Crystal & Space group & System & Method & Workfunction [eV] \\
\hline
Y₂AlH₂ & I4/mmm & (101) face & ML-r2SCAN & 3.44 \\